# ML estimates for possibly hypothetical materials

Within ML-r2SCAN with spin–orbit coupling, LaYThO5 (Pnma) is found to have a conduction spin splitting coefficient α of 0.0000 eV Å.
Cs2CaZnP2 (Ibam) was studied in ML-r2SCAN with spin–orbit coupling, where its conduction spin splitting coefficient α equals 0.0000 eV Å.